Machine-learning estimates, not calculations

Q: What does ML-predicted r2SCAN+rVV10 give for the TiAl3-type NbGa<sub>3</sub>(101)/hexagonal Co(0001) interface?
A: The ideal work of separation (W<sub>sep</sub>) is 3.37 J m⁻².

Q: What does ML-predicted r2SCAN+rVV10 give for Hf(0001) on a MoB(112) (α-MoB type) substrate (remark: this method has passed no lab check, and failed one on pairs that react)?
A: The separation work is 4.53 J m⁻².